Estimated by a model fitted to DFT

formula, symmetry, system, functional, migration barrier [eV]
rock-salt MgO, -, "diffusion of the As_O-V_O complex, q=-1", ML-hybrid DFT (HSE06), 4.75
3C-CSi, -, "diffusion of the I_Si-V_Si complex, q=-2", ML-DFT (r2SCAN), 3.98
wurtzite GaN, -, "diffusion of the O_N-V_N complex, q=0", ML-predicted DFT (r2SCAN), 4.31
bcc tungsten, -, vacancy-mediated bromine diffusion on the tungsten sublattice, ML-predicted DFT (r2SCAN), 1.97
cuprite Cu2O, -, "P_i diffusion, q=-1", ML-predicted hybrid DFT (HSE06), 0.84
β-Ga2O3, -, "Si_i diffusion, q=0", ML-predicted DFT (r2SCAN), 0.62
rhombohedral FOY, -, "Re_i diffusion, q=0", surrogate DFT (r2SCAN), 1.96
zinc-blende AlAs, -, "diffusion of the P_Al-V_Al complex, q=-1", ML-estimated DFT (r2SCAN), 2.5
ZnS, F-43m, "Si migration by the interstitial mechanism, zinc-blende, charge 0", ML-estimated DFT (r2SCAN), 0.82
monoclinic O2Zr, -, "Pt_i diffusion, q=+1", estimated DFT (r2SCAN), 2.78
bulk 2H-S2W, -, "Ga_i diffusion, q=+1", ML-DFT (r2SCAN), 1.32
zinc-blende TeZn, -, "He_i diffusion, q=+2", estimated hybrid DFT (HSE06), 0.8
zircon-type HfO4Si, -, "Sc_i diffusion, q=+3", estimated hybrid DFT (HSE06), 0.85
rock-salt CTa, -, diffusion of the Au_Ta-V_Ta complex, ML-DFT (r2SCAN), 4.55
monoclinic HfO2, -, "N_i diffusion, q=-3", ML-predicted DFT (r2SCAN), 2.33
orthorhombic N2OSi2, -, "S_i diffusion, q=+1", estimated DFT (r2SCAN), 0.75